Machine-learning estimates for real and hypothetical materials (not simulated directly)

At the ML-r²SCAN+rVV10 with HSE06 band edges level, Fm-3m Pt(111) on P63/m AcCl3(10-10) (remark: this method failed a lab check) shows a hole barrier height of 3.3 eV.

According to ML-r2SCAN, PtPd₃YB in P6/mmm has an estimated band gap with SOC of 0.0 eV.

At the ML-r²SCAN+rVV10 level, amorphous indium tin gallium oxide (Sn/(In+Sn+Ga) = 0.35, Ga/(In+Sn+Ga) = 0.22) (remark: a learned potential made the glass) shows an average bond length of 2.08 Å.

According to ML-r2SCAN, Ni₂RhPu in P4/mmm has a mean interband ε″ (800–2500 nm) of 32.

According to ML-r2SCAN, NiCa₆Cu₂ in Fm3̄m has a V/N of 30 Å^3/atom.

According to ML-r2SCAN, In₂Pt in P2₁/c has a ρλ figure of merit along the worst transport axis of 16 ×10⁻¹⁶ Ω m².

According to ML-r2SCAN, Nb₄GeC₂ in Cmcm has a ρλ figure of merit along the worst transport axis of 26 ×10⁻¹⁶ Ω m².

At the ML-HSE06 level, KCrO2 in R-3m shows a refractive index (RI) of 2.0.

According to ML-HSE06+D3, Sn₂SrBr₆ in P3̄1m has an estimated smallest valence-to-conduction band separation at the same k-point of 3.3 eV.

According to ML-r²SCAN+rVV10, AlGeF₅ in P222₁ has a band gap pressure coefficient of -9 meV/GPa.

At the ML-r²SCAN+rVV10 level, Mg₃Rb₂Cl₈ in C2/m shows an energy separation between the two lowest conduction bands of 1.3 eV.

According to ML-r2SCAN, Al₁₈V₂Mg₃(210) surface in Fd3̄m has a directionally averaged tensile surface stress of 2.0 N/m.